Properties predicted by machine learning for possibly hypothetical materials (not calculations)

* N<sub>8</sub>O<sub>16</sub>TaSb<sub>7</sub>F<sub>48</sub> [Immm], T = 300 K: ML-r2SCAN isotopically pure κ<sub>ph</sub> 0.62 W/m-K